Estimates, from a fitted model

For each compound: ML-estimated bulk modulus K [GPa]; ML-estimated Debye temperature [K]; ML-estimated highest Γ-point phonon frequency [meV]; ML-estimated thermal conductivity κ [W/(cm K)]; ML-estimated Young's modulus [GPa]
potassium zinc fluoride KZnF4 = 41.3, 308, 59, 0.0221, 46
Ta3MgC = 186, 303, 80, 0.233, 250
Na0.98Cu0.02Al0.968Mg0.032Si2O6 = 134, 750, 140, 0.060, 210
YbGe2Rh2 = 138, 273, 36, 0.220, 140
FeI2O6 = 41.5, 261, 110, 0.0230, 59
CeB2 = 143, 547, 89, 0.318, 260
NiPd3 intermetallic = 186, 311, 30, 0.84, 170
SbTeSe2Cl = 25.9, 164, 31, 0.0065, 32
Ba10Li2Si2W2O21 = 78, 305, 120, 0.0117, 90
BaAl9Ga9Co2Rh3 = 99, 361, 47, 0.164, 150
KBa2Re2H19 = 21.5, 260, 240, 0.0183, 34
niobium nitride Nb3N4 = 273, 636, 85, 0.125, 420
Cs4Ca3CoPCl9 = 24.2, 206, 42, 0.0070, 33
barium yttrium aluminum oxide BaY2Al2O7 = 152, 573, 95, 0.0318, 230
NaV(CO3)2 = 70, 502, 190, 0.0471, 90
CeYO3 = 141, 421, 66, 0.0321, 170